Machine-learning estimates, not calculations

At the ML-predicted r²SCAN+rVV10 level, Al(111) on MoN-ended MoN(11−20) (δ-MoN structure) (remark: this method has passed no lab check, and failed one on pairs that react) shows a work of separation W_sep of 3.2 J/m². At the ML-predicted r²SCAN+rVV10 level, Cmcm Fe3Al2Si4(001) on P-3m1 MgCl2(0001) (remark: this method failed a lab check: work of separation) shows a work of separation W_sep of 0.36 J/m². According to ML-predicted r²SCAN+rVV10, I41md NbP(001) on P4/mmm MnAl(201) has a work of separation W_sep of 3.78 J/m². According to ML-predicted r²SCAN+rVV10, tetragonal WSi2(001) on orthorhombic antiperovskite Sr3SiO(010) (remark: this method failed a lab check: work of separation) has a work of separation W_sep of 1.93 J/m². At the ML-predicted r²SCAN+rVV10 level, bcc Ta(100) on tetragonal AgAlSe2(110) (remark: this method failed a lab check: work of separation) shows a work of separation W_sep of 2.72 J/m². According to ML-predicted r²SCAN+rVV10, α-NdB3O6(10-1) on PuBr3-type DyCl3(010) has a work of separation W_sep of 0.37 J/m². According to ML-predicted r²SCAN+rVV10, rhombohedral CsICl2(01-12) on trigonal BaMg2Bi2(0001) has a work of separation W_sep of 0.31 J/m². According to ML-predicted r²SCAN+rVV10, hexagonal SrPd5(0001) on hexagonal Na3Sb(0001) (remark: this method failed a lab check: work of separation) has a work of separation W_sep of 2.13 J/m². At the ML-predicted r²SCAN+rVV10 level, bcc Nb(100) on rutile RuO2(100) shows a work of separation W_sep of 5.51 J/m². According to ML-predicted r²SCAN+rVV10, rock-salt NiO(100) on cubic CsBr(110) has a work of separation W_sep of 0.41 J/m². According to ML-predicted r²SCAN+rVV10, fluorite-type PtIn2(110) on tetragonal NbP(001) has a work of separation W_sep of 3.08 J/m². At the ML-predicted r²SCAN+rVV10 level, L12 ThRh3(100) on cubic La(110) shows a work of separation W_sep of 4.49 J/m². At the ML-predicted r²SCAN+rVV10 level, hexagonal TaB2(10-11) on hexagonal Be(0001) shows a work of separation W_sep of 2.64 J/m². At the ML-predicted r²SCAN+rVV10 level, P-6m2 WC(10-10) on Pm-3m CuAu3(111) shows a work of separation W_sep of 2.5 J/m². At the ML-predicted r²SCAN+rVV10 level, F-43m TiNiSn(100) on P63/mmc InGaO3(11-20) shows a work of separation W_sep of 2.35 J/m². According to ML-predicted r²SCAN+rVV10, P-3m1 NiTe2(0001) on Fdd2 Ag2O3(010) (remark: this method failed a lab check: work of separation) has a work of separation W_sep of 2.59 J/m².